Estimates for ideal, clean interfaces

## C15 LuIr2(111) on a hexagonal Re(10-11) substrate
ML-estimated r²SCAN+rVV10 results
work of separation: 5.3 J/m²

## rhombohedral NaYS2(10-14) on a cubic ZnS(110) substrate
ML-estimated r²SCAN+rVV10 results
work of separation: 0.7 J/m²

## R-3m Ba2NF(0001) on R-3m NaHoS2(0001)
ML-estimated r²SCAN+rVV10 results
work of separation: 0.5 J/m²

## Hf(0001)/ZrO2(101) (tetragonal zirconia type)
ML-estimated r²SCAN+rVV10 results
remark: this method failed a lab check: a work of adhesion's change between two substrates
work of separation: 2.3 J/m²

## fcc Au(100) on a hexagonal NdGa2(10-12) substrate
ML-estimated r²SCAN+rVV10 results
work of separation: 2.8 J/m²

## cubic TbHg(111) on a bcc V(110) substrate
ML-estimated r²SCAN+rVV10 results
work of separation: 3.1 J/m²

## cubic YMg(100) on a cubic YSb(100) substrate
ML-estimated r²SCAN+rVV10 results
work of separation: 1.5 J/m²

## CsCl-type NdCd(111) on a bcc Na(110) substrate
ML-estimated r²SCAN+rVV10 results
work of separation: 0.9 J/m²

## bcc Ra(110) on an orthorhombic MoP2(010) substrate
ML-estimated r²SCAN+rVV10 results
work of separation: 1.8 J/m²

## 413 MAX phase AlTi4N3(0001) on a cubic ThN(111) substrate
ML-estimated r²SCAN+rVV10 results
work of separation: 3.8 J/m²

## bcc Ta(110) on a Mn5Si3-type Y5Si3(0001) substrate
ML-estimated r²SCAN+rVV10 results
work of separation: 3.2 J/m²

## monoclinic CoGe(001) on a fcc Au(100) substrate
ML-estimated r²SCAN+rVV10 results
work of separation: 2.6 J/m²

## cubic CaS(100) on an orthorhombic Sr2Nb2O7(010) substrate
ML-estimated r²SCAN+rVV10 results
work of separation: 0.6 J/m²

## Pm-3m ZrRh3(110) on Pm-3m LaZn(110)
ML-estimated r²SCAN+rVV10 results
work of separation: 4.2 J/m²

## cubic Li3Sb(110) on a cubic TlBr(110) substrate
ML-estimated r²SCAN+rVV10 results
work of separation: 0.7 J/m²

## tetragonal Y2BiO2(001) on a tetragonal Ba2ZnN2(110) substrate
ML-estimated r²SCAN+rVV10 results
remark: this method failed a lab check: work of separation
work of separation: 1.4 J/m²

## Sc(0001) on V-ended VB2(0001) (aluminium diboride structure)
ML-estimated r²SCAN+rVV10 results
remark: this method has passed no lab check, and failed one on pairs that react
work of separation: 3.8 J/m²

## Ga(010)/SnO2-terminated cubic perovskite-type BaSnO3(001)
ML-estimated r²SCAN+rVV10 results
remark: this method failed a lab check: a work of adhesion's change between two substrates
work of separation: 1.6 J/m²

## hexagonal HfB2(0001) on an orthorhombic BaCO3(001) substrate
ML-estimated r²SCAN+rVV10 results
remark: this method failed a lab check: work of separation
work of separation: 0.9 J/m²

## Cmcm TiSi2(010) on P-43m Cu3NbS4(100)
ML-estimated r²SCAN+rVV10 results
remark: this method failed a lab check: work of separation
work of separation: 1.5 J/m²

## Cmcm TiSi2(010) on P6/mmm BaAg5(11-21)
ML-estimated r²SCAN+rVV10 results
work of separation: 1.9 J/m²

## hexagonal Hf(10-11) on a tetragonal MoO2(101) substrate
ML-estimated r²SCAN+rVV10 results
work of separation: 4.2 J/m²

## L12 ScRh3(111) on a rhombohedral PdCoO2(01-15) substrate
ML-estimated r²SCAN+rVV10 results
work of separation: 3 J/m²

## RuAl(110) on SrSnO3(001) (orthorhombic perovskite structure)
ML-estimated r²SCAN+rVV10 results
remark: this method failed a lab check: a work of adhesion's change between two substrates
work of separation: 2.4 J/m²